Estimates, from a fitted model

# ML-estimated band gap [electron-volts]; ML-estimated thermal conductivity [W/(m K)]
Li$_{2}$As$_{3}$Se$_{8}$ [Pnma] 1.61, 1.20
Zn0.926In0.0396Ga0.0264Te1.008 2.05, 5.3
Cs$_{2}$SnBr$_{5.41}$Cl$_{0.59}$ 2.98, 0.490
Sc0.98La0.02TlTe2 [R-3m] 0.65, 0.97
K$_{2}$Na$_{0.4}$Al$_{3}$Ag$_{0.6}$Se$_{6}$ 2.82, 0.74
Cs$_{0.1}$Rb$_{0.9}$SbSe$_{2}$ 1.58, 0.72
NaAsPdS$_{4}$ 1.66, 1.82
Hg$_{7.5}$As$_{4}$Cl$_{4.8}$Br$_{1.2}$ 1.82, 0.469
GaSb$_{0.9}$As$_{0.1}$ 0.65, 12.1
ScGaCu$_{2}$O$_{5}$ 2.62, 4.74
Zn$_{0.3}$Be$_{1.7}$La$_{2}$O$_{5}$ 5.39, 2.62
Ba$_{3}$V$_{3}$BiO$_{12}$ 2.70, 1.38
Ca$_{2}$YInTe$_{5}$ 1.39, 0.86
Ho2Tl6Pd3Br18 1.59, 0.437
SmAgO$_{2}$ 3.45, 4.83
ZnSe$_{0.98}$S$_{0.02}$ [F$\bar{4}$3m] 2.68, 10.0
BaZrTe$_{4}$ 0.56, 1.67
Sr2TeO3 2.28, 2.27
PbSe$_{0.75}$S$_{0.25}$O$_{4}$ 4.37, 1.04
RuOF 0.99, 10.0
Rb$_{2}$ZnGe$_{3}$Se$_{8}$ 2.27, 0.71
Cs$_{0.87}$In$_{0.8}$Ge$_{0.13}$Se$_{2}$ 2.25, 0.486
Gd1.22Sc0.78Se3 1.15, 1.10
Ge(Mo$_{3}$O$_{4}$)$_{2}$ 1.57, 4.05
CsDy2Ag3Te4.8Se0.2 1.25, 0.459
BaHg0.9Cd0.1SnS4 2.76, 0.65
Ga1.92Co0.08Te5 [I4/m] 1.07, 1.07
Ga0.86In0.14As0.35P0.65 2.00, 8.0
Zr0.12Y1.88C3N6 3.79, 5.8
K$_{0.05}$Tl$_{0.95}$SbSe$_{2}$O$_{8}$ 3.88, 1.66
BaSiAg$_{2}$Te$_{4}$ 1.30, 0.52
TlAgS$_{2}$ 1.31, 1.06